Machine-learning estimates, not calculations

* alpha-Al2O3 in R-3c, Fe on Al's site next to Hf on Al's site: ML-HSE06 (remark: shallow levels aren't counted) (2-/3-) CTL above the VBM 7.88 eV
* monoclinic HfO2 in P21/c, Ta on Hf's site next to interstitial vanadium (V, which isn't a vacancy): surrogate HSE06 (remark: shallow levels aren't counted) (0/-) CTL above the VBM 4.84 eV